1. PdSrP2O7 (space group Imma), F at the O position (F_O): ML-r2SCAN with HSE06 band edges (remark: further charges may be stable) (0/−) charge transition level above the VBM 1.8 eV